Estimated by a model fitted to DFT

With surrogate HSE06, we obtain for Zr substituting for Hf beside Be in place of one Hf atom in HfO2 in Pca21 (remark: shallow levels aren't counted) a ε(+2/+1) − E_V of 0.39 eV.